ML-r²SCAN gives tetragonal Ir$_{9}$Ti$_{2}$Sc (P4/mmm) an incompressibility of 296 GPa.
ML-r²SCAN predicts that trigonal Zr$_{3}$O (P321) has an electron-phonon resistivity at 300 K of 114 μΩ·cm.
ML-r2SCAN+rVV10 gives Zr$_{17.3}$Ba$_{9.9}$Nb$_{8.1}$O$_{64.7}$ glass (remark: a learned potential made the glass) a dens. of 5.2 g/cm³.
ML-HSE06 gives rhombohedral Cd$_{2}$BO$_{3}$I (R-3c) a predicted bandgap of 3.1 eV.
ML-HSE06 gives orthorhombic H$_{18}$AuC$_{18}$N$_{3}$Cl$_{8}$ (Pmn2$_{1}$) a predicted bandgap of 2.1 eV.
ML-HSE06 gives monoclinic Mg$_{8}$AgLu$_{2}$LiS$_{12}$ (Pm) a predicted bandgap of 3.2 eV.
ML-r2SCAN+D3 predicts that GaGeSbSe glass (atomic ratio Ga:Ge:Sb:Se = 11:29:50:10) (remark: a learned potential made the glass) has a predicted E$_{g}$ (without band tails) of 1.1 eV.
ML-HSE06 predicts that the (100) surface of C14H10O4 (P2/c) (from the bulk band edges) has an ionization potential of 5.8 eV.
ML-r2SCAN+rVV10 gives tetragonal FrOClF$_{4}$ (I4cm) an effective mass of holes of 13 m_e.
ML-r²SCAN predicts that the (10-10) surface of hexagonal MnSrO$_{3}$ (P6$_{3}$/mmc) has an ionization potential of 4.5 eV.
ML-r2SCAN with HSE06 band edges predicts that C on Sb's site in NaSbS2 (C2/c) (remark: further charges may be stable) has an ε(0/-) − E$_{v}$ of 0.2 eV.
ML-r²SCAN predicts that cubic Co$_{16}$Y$_{6}$Ge$_{7}$ (Fm-3m) has an E$_{f}$ of -0.3 eV per atom.